Compound; Theory; Remark; Result
K0.5Ag0.5TaO3/NaSbO3 on KTa0.5Sb0.5O3(001); an ML model of a dielectric-dependent hybrid + SOC; this method failed a lab check; valence band offset (K0.5Ag0.5TaO3 relative to NaSbO3) 0.7 eV
SrHfxTi1−xO3 (x = 0.5)–BaTiO3 heterointerface grown on KNbO3(001); an ML model of a dielectric-dependent hybrid + SOC; this method failed a lab check; valence band offset (SrHf0.5Ti0.5O3 relative to BaTiO3) -0.5 eV
β-(InxGa1−x)2O3 (x = 0.125)–β-(AlxGa1−x)2O3 (x = 0.75) heterointerface grown on β-Al0.5In0.25Ga1.25O3(010); an ML model of a dielectric-dependent hybrid + SOC; this method failed a lab check; valence band offset (β-In0.25Ga1.75O3 relative to β-Al1.5Ga0.5O3) 0.1 eV
PbZr0.75Ti0.25O3/BiScO3 on K0.5Na0.5TaO3(001); an ML model of a dielectric-dependent hybrid + SOC; this method failed a lab check; valence band offset (PbZr0.75Ti0.25O3 relative to BiScO3) 0.1 eV
Ba0.5Ca0.5Hf0.25Sn0.75O3–SrZrxSn1−xO3 (x = 0.75) heterointerface grown on LaScO3(001); an ML model of a dielectric-dependent hybrid + SOC; this method failed a lab check; valence band offset (Ba0.5Ca0.5Hf0.25Sn0.75O3 relative to SrZr0.75Sn0.25O3) -0.1 eV
PbSnxTi1−xO3 (x = 0.25)–CaHfxSn1−xO3 (x = 0.25) heterointerface grown on Ba0.5Sr0.5Zr0.75Hf0.25O3(001); an ML model of a dielectric-dependent hybrid + SOC; this method failed a lab check; valence band offset (PbSn0.25Ti0.75O3 relative to CaHf0.25Sn0.75O3) 1.4 eV
LaxY1−xAlO3 (x = 0.5)–KNbO3 heterointerface grown on SrSn0.25Ti0.75O3(001); an ML model of a dielectric-dependent hybrid + SOC; this method failed a lab check; valence band offset (La0.5Y0.5AlO3 relative to KNbO3) -0.2 eV
β-AlIn0.25Ga0.75O3/β-Al1.5In0.5O3 on β-Al0.25In0.25Ga1.5O3(010); an ML model of a dielectric-dependent hybrid + SOC; this method failed a lab check; valence band offset (β-AlIn0.25Ga0.75O3 relative to β-Al1.5In0.5O3) 0.2 eV
SrSn0.75Ge0.25O3/CaZr0.25Sn0.75O3 on LaAlO3(001); an ML model of a dielectric-dependent hybrid + SOC; this method failed a lab check; valence band offset (SrSn0.75Ge0.25O3 relative to CaZr0.25Sn0.75O3) 0.1 eV
β-In0.25Ga1.75O3/β-AlIn0.25Ga0.75O3 on β-Ga2O3(−201); an ML model of a dielectric-dependent hybrid + SOC; this method failed a lab check; valence band offset (β-In0.25Ga1.75O3 relative to β-AlIn0.25Ga0.75O3) 0.2 eV
BiScO3–NaTaS3 heterointerface grown on AgNbO3(001); an ML model of a dielectric-dependent hybrid + SOC; this method failed a lab check; valence band offset (BiScO3 relative to NaTaS3) 0.9 eV
SrxCa1−xTiO3 (x = 0.5)–KTaxNb1−xO3 (x = 0.5) heterointerface grown on LaInO3(001); an ML model of a dielectric-dependent hybrid + SOC; this method failed a lab check; valence band offset (Sr0.5Ca0.5TiO3 relative to KTa0.5Nb0.5O3) 0.2 eV
YxBi1−xScO3 (x = 0.5)–PbSnO3 heterointerface grown on BaSnO3(001); an ML model of a dielectric-dependent hybrid + SOC; this method failed a lab check; valence band offset (Y0.5Bi0.5ScO3 relative to PbSnO3) 0.2 eV
PbTiO3–CaZrO3 heterointerface grown on KTaO3(001); an ML model of a dielectric-dependent hybrid + SOC; this method failed a lab check; valence band offset (PbTiO3 relative to CaZrO3) 1.5 eV
KxAg1−xNbO3 (x = 0.5)–CaSnO3 heterointerface grown on PrScO3(001); an ML model of a dielectric-dependent hybrid + SOC; this method failed a lab check; valence band offset (K0.5Ag0.5NbO3 relative to CaSnO3) 1.1 eV
AgSbO3/AgTa0.5Sb0.5O3 on CaTiO3(001); an ML model of a dielectric-dependent hybrid + SOC; this method failed a lab check; valence band offset (AgSbO3 relative to AgTa0.5Sb0.5O3) 0.2 eV
SrxCa1−xSnO3 (x = 0.5)–BaTiO3 heterointerface grown on PrScO3(001); an ML model of a dielectric-dependent hybrid + SOC; this method failed a lab check; valence band offset (Sr0.5Ca0.5SnO3 relative to BaTiO3) -1.0 eV
AgTaO3–YGaxLu1−xO3 (x = 0.75) heterointerface grown on LaAlO3(001); an ML model of a dielectric-dependent hybrid + SOC; this method failed a lab check; valence band offset (AgTaO3 relative to YGa0.75Lu0.25O3) 0.8 eV
SrSnxTi1−xO3 (x = 0.75)–Sr0.5Ca0.5Zr0.5Hf0.5O3 heterointerface grown on SrTiO3(001); an ML model of a dielectric-dependent hybrid + SOC; this method failed a lab check; valence band offset (SrSn0.75Ti0.25O3 relative to Sr0.5Ca0.5Zr0.5Hf0.5O3) 0.0 eV
LaScO3/BaSnO3 on Ba0.5Pb0.5HfO3(001); an ML model of a dielectric-dependent hybrid + SOC; this method failed a lab check; valence band offset (LaScO3 relative to BaSnO3) 0.5 eV
SrZrxTi1−xO3 (x = 0.25)–CaHfO3 heterointerface grown on BaTiO3(001); an ML model of a dielectric-dependent hybrid + SOC; this method failed a lab check; valence band offset (SrZr0.25Ti0.75O3 relative to CaHfO3) 0.5 eV
β-(AlxIn1−x)2O3 (x = 0.75)–β-(InxGa1−x)2O3 (x = 0.125) heterointerface grown on β-Al1.5In0.25Ga0.25O3(−201); an ML model of a dielectric-dependent hybrid + SOC; this method failed a lab check; valence band offset (β-Al1.5In0.5O3 relative to β-In0.25Ga1.75O3) -0.2 eV
PbHf0.75Ge0.25O3/KTa0.75Nb0.25O3 on KTa0.25Nb0.75O3(001); an ML model of a dielectric-dependent hybrid + SOC; this method failed a lab check; valence band offset (PbHf0.75Ge0.25O3 relative to KTa0.75Nb0.25O3) 0.8 eV
β-(AlxGa1−x)2O3 (x = 0.25)–β-AlxIn1−xGaO3 (x = 0.5) heterointerface grown on β-AlIn0.25Ga0.75O3(−201); an ML model of a dielectric-dependent hybrid + SOC; this method failed a lab check; valence band offset (β-Al0.5Ga1.5O3 relative to β-Al0.5In0.5GaO3) -0.5 eV
SrZrxGe1−xO3 (x = 0.25)–KTaO3 heterointerface grown on Ba0.5Sr0.5TiO3(001); an ML model of a dielectric-dependent hybrid + SOC; this method failed a lab check; valence band offset (SrZr0.25Ge0.75O3 relative to KTaO3) 0.2 eV
β-AlGaO3–β-Ga2O3 heterointerface grown on β-Al1.25Ga0.75O3(−201); an ML model of a dielectric-dependent hybrid + SOC; this method failed a lab check; valence band offset (β-AlGaO3 relative to β-Ga2O3) -0.2 eV
SrSnO3–Ca0.5Pb0.5Zr0.5Hf0.5O3 heterointerface grown on GdScO3(001); an ML model of a dielectric-dependent hybrid + SOC; this method failed a lab check; valence band offset (SrSnO3 relative to Ca0.5Pb0.5Zr0.5Hf0.5O3) -1.8 eV
β-Al1.25In0.5Ga0.25O3–β-AlxIn1−xGaO3 (x = 0.75) heterointerface grown on β-Ga2O3(010); an ML model of a dielectric-dependent hybrid + SOC; this method failed a lab check; valence band offset (β-Al1.25In0.5Ga0.25O3 relative to β-Al0.75In0.25GaO3) -0.2 eV
BaxPb1−xHfO3 (x = 0.5)–KNbO3 heterointerface grown on NaTaO3(001); an ML model of a dielectric-dependent hybrid + SOC; this method failed a lab check; valence band offset (Ba0.5Pb0.5HfO3 relative to KNbO3) 0.8 eV
PbZrxTi1−xO3 (x = 0.75)–KTaO3 heterointerface grown on BiGaO3(001); an ML model of a dielectric-dependent hybrid + SOC; this method failed a lab check; valence band offset (PbZr0.75Ti0.25O3 relative to KTaO3) 1.2 eV
β-Al0.25In0.25Ga1.5O3–β-AlInxGa1−xO3 (x = 0.25) heterointerface grown on β-Al0.25Ga1.75O3(−201); an ML model of a dielectric-dependent hybrid + SOC; this method failed a lab check; valence band offset (β-Al0.25In0.25Ga1.5O3 relative to β-AlIn0.25Ga0.75O3) 0.2 eV
LaGaO3–BaTixGe1−xO3 (x = 0.5) heterointerface grown on SrTiO3(001); an ML model of a dielectric-dependent hybrid + SOC; this method failed a lab check; valence band offset (LaGaO3 relative to BaTi0.5Ge0.5O3) -0.2 eV